AgMg (110)/SiO2 (101) (α-cristobalite structure) interface
functional: ML-r2SCAN+rVV10 with HSE06 band edges
n-type Schottky barrier height: 2.91 eV

amorphous Ga92Ti8 oxide
functional: an ML model of a learned potential
volumetric mass density: 4.29 g/cc

In0.6875Ga0.3125As/Al0.125Ga0.875As0.1875Sb0.8125 heterojunction, coherently strained to (110)-oriented In0.75Al0.25As
functional: ML-HSE06+SOC
remark: this method failed a lab check
ΔE_c (second layer relative to the first layer): 0.88 eV

MgMn2SiPd3Au2 [P21/c]
functional: ML-r2SCAN meta-GGA
bulk resistivity at room temperature: 25.9 μΩ-cm

ScB2 on top of GaN (000-1)
functional: ML-r2SCAN with HSE06 band edges
remark: this method failed a lab check
n-type Schottky barrier height: -0.38 eV

monolayer MoSe2 on Pb(111)
functional: ML-r2SCAN+rVV10 with HSE06 band edges
remark: this method failed a lab check
n-type Schottky barrier height: 0.48 eV

ordered MgGe0.5Si0.5N2 [I-4], diffusion of interstitial Mg, ion charge: 2, path: the easiest
functional: ML-r2SCAN on a learned potential's paths
E_mig: 1.03 eV

ML MoS2 covered by a-Nb0.6Nd0.4O2.1
functional: ML-r2SCAN with hybrid band edges
remark: a learned potential made the glass; this method failed a lab check; 4f levels left out
electron tunneling barrier: 1.68 eV

amorphous Si–Zr–O (21 at.% Si, 12.3 at.% Zr and 66.7 at.% O)
functional: ML-r2SCAN+rVV10
remark: a learned potential made the glass
formation energy: -3.19 eV per atom

Cs2MnS2 [Cccm]
functional: ML-r2SCAN+rVV10
remark: without LO-TO splitting
highest optical phonon frequency at Γ: 308 cm^-1

Li4CuAgSb2 [P-4m2]
functional: ML-HSE06 hybrid DFT
estimated energy gap: 0.75 eV

InGaAs2 covered by a-V0.7Si0.3O2.35
functional: ML-r2SCAN with hybrid band edges
remark: a learned potential made the glass; this method failed a lab check
electron tunneling barrier: 1.69 eV

ordered SbTe0.5S2.5 [Cmcm]
functional: ML-HSE06+D3
estimated energy gap: 0.57 eV

amorphous Te–La–Al–O–N (28.8 at.% Te, 6.1 at.% La, 3 at.% Al, 44.1 at.% O and 18 at.% N)
functional: ML-HSE06 hybrid DFT
remark: a learned potential made the glass
estimated electronic band gap taking tail states into account: 2.90 eV

BaBe2MnF8 [C2/m]
functional: ML-r2SCAN+U
bulk elastic modulus: 54 GPa

Ca2MgSe3 [Immm]
functional: ML-r2SCAN meta-GGA
high-frequency dielectric constant: 5.40

ML HfSe2 supported on Tl (10-10)
functional: ML-r2SCAN+rVV10 with HSE06 band edges
remark: this method failed a lab check
n-type Schottky barrier height: 0.18 eV

tin [I41/amd], dilute-limit Y incorporation
functional: ML-r2SCAN meta-GGA
heat of solution with respect to the pure elemental solute: -1.18 eV

amorphous Si69Sr23Ti8 oxynitride with 33% N
functional: ML-r2SCAN meta-GGA
remark: a learned potential made the glass
formation energy: -2.38 eV per atom

Ca3Cu3Se2O12 [Ia-3d], at 300 K
functional: ML-r2SCAN meta-GGA
isotope-pure lattice thermal conductivity (LTC): 6.7 W m⁻¹ K⁻¹

YAg6Ge2 [P4/mmm], (110) surface
functional: ML-r2SCAN meta-GGA
γ_surf: 1.01 J m⁻²

Hf2Ni3(010) slab [Pma2]
functional: ML-r2SCAN meta-GGA
work function: 4.15 eV

amorphous La–Al–Ba–O (21.8 at.% La, 14 at.% Al, 5.3 at.% Ba and 58.9 at.% O)
functional: ML-r2SCAN meta-GGA
remark: a learned potential made the glass
static relative permittivity: 18.5

YLa3N4 [Cm], Mg_La center
functional: an ML model of the study of a defect (r2SCAN, against HSE06's band edges)
remark: further charges may be stable
defect formation energy E_f (E_F at midgap, most favorable chemical potentials): 1.73 eV